Machine-learning estimates for known or invented materials (not first-principles results)

Within ML-r²SCAN, Mg$_{13}$Rh$_{3}$ [C2/m] is found to have a shear modulus of elasticity of 29.0 GPa.
a-Sb$_{15}$Se$_{34}$S$_{51}$ was studied in an ML model of a learned potential, where its ρ equals 3.57 g/cm³.
Hydrogen in an interstitial position in In$_{2}$AsP [R3m] was studied in ML-HSE06 (remark: further charges may be stable), where its donor level (+/0) above E$_{v}$ equals 0.84 eV.
Within ML-r²SCAN, TbCr$_{6}$Ge$_{6}$ [Amm2] is found to have a room-temperature resistivity of 122 μΩ-cm.
the In$_{0.125}$Al$_{0.125}$Ga$_{0.75}$N/Ga$_{0.5625}$Al$_{0.4375}$N heterojunction on a (0001) AlN substrate was studied in ML-HSE06+SOC (remark: this method failed a lab check), where its conduction band offset ΔE$_{c}$ (positive if lower in In$_{0.125}$Al$_{0.125}$Ga$_{0.75}$N) equals 0.81 eV.
Within ML-r²SCAN, a (010)-oriented NF$_{2}$ surface [Aea2] is found to have a surface energy of 0.03 J/m2.
Within ML-r2SCAN+U, Pu$_{2}$MnCo$_{2}$O$_{9}$ [P$\bar{1}$] is found to have a hole effective mass m$_{h}$* of 3.3 m₀.
Within ML-r2SCAN with HSE06's shift, amorphous Te47Zr25Sc19Ti9 oxide (remark: a learned potential made the glass; this method failed a lab check) is found to have a predicted Tauc gap of 3.83 eV.
Within ML-r2SCAN with HSE06 band edges, TaCr$_{2}$ deposited on AlGaN$_{2}$(000$\bar{1}$) (remark: this method failed a lab check) is found to have an n-SBH of 1.55 eV.
Na$_{2}$Ag$_{8}$Pb$_{5}$Mg$_{5}$S$_{20}$ [I$\bar{4}$] was studied in ML-r2SCAN+rVV10, where its bulk modulus K equals 52 GPa.
a (11$\bar{2}$1)-oriented NiPt$_{5}$ surface [P$\bar{6}$2m] was studied in ML-r²SCAN, where its vacuum work function equals 5.49 eV.
Within ML-RPBE, a (112)-oriented LaZn$_{2}$Al$_{2}$ surface [I4/mmm] is found to have a ΔE_CO* (RPBE) of -0.59 eV.
Cu3Au(111) on Hf-ended SrHfO3(101) (orthorhombic perovskite structure) was studied in ML-r2SCAN+rVV10 (remark: this method failed a lab check), where its work of separation W$_{sep}$ equals 1.21 J/m2.
Within ML-r2SCAN+U, Pd3ScO6 [Cmmm] is found to have a shear modulus of elasticity of 63 GPa.
Within ML-r2SCAN+rVV10 with HSE06 band edges, MoS$_{2}$ monolayer/Zn(0001) (remark: this method failed a lab check) is found to have an n-SBH of 0.37 eV.
A single titanium impurity atom in fcc palladium was studied in ML-r²SCAN, where its heat of solution ΔH$_{sol}$ from the pure element equals -3.23 eV.
a (101)-oriented MgP$_{2}$O$_{7}$ surface [P2$_{1}$] was studied in ML-r2SCAN+U+rVV10, where its valence band maximum below the vacuum level equals 8.47 eV.
Within ML-r2SCAN+rVV10 with HSE06 band edges, the orthorhombic PtF$_{4}$(100)/orthorhombic BaCu$_{2}$Se$_{2}$(100) heterojunction is found to have a valence band offset ΔE$_{v}$ (positive if lower in BaCu$_{2}$Se$_{2}$) of -1.50 eV.
a-HfSiO$_{4}$ with a TiMo metal gate was studied in ML-r²SCAN (remark: a learned potential made the glass; this method failed a lab check), where its EWF equals 4.01 eV.
P-3m1 CaMg2As2(0001) on Pm-3m BaSnO3(100) was studied in ML-r2SCAN+rVV10 with HSE06 band edges, where its valence band offset ΔE$_{v}$ (positive if lower in BaSnO$_{3}$) equals 2.86 eV.
Within ML-r2SCAN+rVV10, C$_{8}$H$_{8}$I$_{2}$ [P2$_{1}$/c] is found to have a hole effective mass m$_{h}$* of 3.15 m₀.
Within ML-r²SCAN, Th6IrS4 [Cmcm] is found to have a r2SCAN plasma frequency of 2.64 eV.
Within ML-HSE06 with spin-orbit coupling where it matters, averaged at 300 K, Hf2SiN4 [Pca21] (carriers: holes) is found to have an average hole effective mass (HSE06) of 1.02 m₀.
amorphous Sb34As4S26Se36 was studied in ML-r2SCAN+D3 (remark: a learned potential made the glass), where its form. energy equals -0.17 eV atom⁻¹.
W3Pb on amorphous ZrO2 was studied in ML-r²SCAN (remark: a learned potential made the glass), where its rigid work of separation equals 0.55 J/m2.
I4/mmm MoSi2(001) on Fm-3m Cu(100), fit 4 was studied in ML-r2SCAN+rVV10 (remark: this method failed a lab check), where its work of separation W$_{sep}$ equals 3.29 J/m2.
Within ML-r2SCAN with HSE06 band edges, polonium incorporated on the fluorine sublattice in LaRuF$_{6}$ [Fm$\bar{3}$m] (in the growth environment that most promotes this defect) (remark: further charges may be stable) is found to have a formation energy for E$_{F}$ in the middle of the band gap of 2.85 eV.
AcSO4·3H2O [Cc] was studied in ML-HSE06, where its predicted E$_{gap}$ equals 6.71 eV.
Within ML-r2SCAN+rVV10, a-Sn$_{11}$Ge$_{51}$Si$_{26}$Sb$_{12}$ (remark: a learned potential made the glass) is found to have a Young's modulus (Y) of 72 GPa.
Within ML-r2SCAN+rVV10 with HSE06 band edges, hexagonal NbN(10$\bar{1}$1)/orthorhombic SrHfO$_{3}$(010) (remark: this method failed a lab check) is found to have an n-SBH of 1.49 eV.
Within ML-r²SCAN, a (110)-oriented YSn surface [Pm$\bar{3}$m] is found to have a H adsorption energy (r2SCAN) of -0.36 eV.
La$_{2}$TePtO$_{2}$ [Cmce] (temperature: 300) was studied in ML-r²SCAN, where its direction-averaged phonon thermal conductivity of the isotopically pure crystal at 300 K from the Boltzmann transport equation with r2SCAN equals 2.47 W/(m·K).